Provenance: each value below was estimated by a machine-learned model emulating the named method, and none was calculated or measured. Some random noise has been added.

For reference, the surrogate HSE06 hybrid DFT stepwise interstitial binding energy for interstitial F attached to the S4V complex in diamond-cubic Ge (remark: all defects neutral) is about 1.6 eV.
The surrogate HSE06 hybrid DFT binding energy for neutral defects (isolated defects minus complex) for Re at a substitutional site complexed with a Pd interstitial defect in diamond cubic elemental silicon is 2.30 eV.
Result for the vacancy-dopant cluster Bi2V in germanium with Hf at an interstitial site attached (remark: all defects neutral), surrogate HSE06 hybrid DFT level, interstitial trapping energy: 1.8 eV.
The surrogate HSE06 hybrid DFT value of the association energy (neutral pair from neutral constituents, energy released on pairing) for the tantalum-hafnium pair (Ta_i–Hf_Ge) in zinc blende SiGe (ordered mixed crystal) is about 1.49 eV.
The surrogate HSE06 hybrid DFT data give the trap binding energy (last interstitial only, all species neutral, positive if trapped) for diamond-cubic Ge (Fd-3m) containing Cu at an interstitial site attached to a cluster of four As substituted next to a vacancy as 3.1 eV.
If you need the sequential binding energy (energy with which the preformed neutral cluster holds one further neutral interstitial) for the defect in diamond-cubic Ge made by adding one Au atom in an interstitial position to a vacancy with one Si on neighbouring lattice sites, surrogate HSE06 hybrid DFT gives about 5.1 eV.
The binding energy of the complex for neutral defects (energy released on pairing) that surrogate HSE06 hybrid DFT assigns to the (As_Si + Hf_Ge) complex in zinc-blende Si₀.₅Ge₀.₅ (an ordered alloy) is 1.0 eV.
Note that the surrogate HSE06 hybrid DFT pair binding energy for neutral pair from neutral constituents (isolated defects minus complex) for the Be-Al pair (BeSi–AlSi) in diamond cubic silicon is 0.60 eV.
The predicted total binding energy (fully separated minus clustered, neutral charge states throughout) for a monovacancy with three Sb and one Zn substituted in its first shell in diamond cubic Si (Fd-3m), using surrogate HSE06 hybrid DFT, is 7.0 eV.
According to surrogate HSE06 hybrid DFT, the Eb for neutral defects (energy released on pairing) for an Y–Ru defect pair (Y_Ge–Ru_i) in α-germanium equals about 2.6 eV.
The surrogate HSE06 hybrid DFT number for the binding energy E_b for neutral defects (energy released on pairing) of the silver-carbon pair (AgGe–CGe) in diamond-cubic Ge (Fd3̄m) is about 0.5 eV.
The E_bind (positive = bound) for neutral defects for the Ru–Ag complex (Ru_i–Ag_Si) in diamond cubic Si, according to surrogate HSE06 hybrid DFT, is 1.98 eV.
Using surrogate HSE06 hybrid DFT, we find that the binding energy (positive if they attract) (between neutral defects) for a pair made of a Li atom occupying a Si lattice site and a P atom occupying a Si lattice site in zinc-blende Si<sub>0.5</sub>Ge<sub>0.5</sub> (F-43m, ordered alloy) is 1.8 eV.
